Estimates for ideal, clean interfaces

face-centered cubic Ac(110) covered by cubic Ir(100) / surrogate r²SCAN+rVV10 / work of separation W_sep: 4.1 J/m^2
β-Li3Sb(110) covered by tetragonal InGaP2(100) [zincblende (110)] / surrogate r²SCAN+rVV10 / work of separation W_sep: 0.91 J/m^2
monoclinic Pd5B2(100) covered by rhombohedral perovskite LaCuO3(11-20) / surrogate r²SCAN+rVV10 / work of separation W_sep: 2.45 J/m^2
β-Co(110) covered by trigonal Ti6O(0001) / surrogate r²SCAN+rVV10 / work of separation W_sep: 5.54 J/m^2
hexagonal CdSe(0001)B covered by hexagonal BN(0001) / surrogate r²SCAN+rVV10 / work of separation W_sep: 0.27 J/m^2
AgMg(110) on PdSi(111) (MnP structure) / surrogate r²SCAN+rVV10 (remark: this method has passed no lab check, and failed one on pairs that react) / work of separation W_sep: 2.18 J/m^2
hexagonal Sc2O2S(0001) covered by rutile-type RuO2(110) / surrogate r²SCAN+rVV10 (remark: this method failed a lab check: work of separation) / work of separation W_sep: 0.89 J/m^2
hexagonal Nb3S4(10-10) covered by B2 SmRh(110) / surrogate r²SCAN+rVV10 / work of separation W_sep: 2.24 J/m^2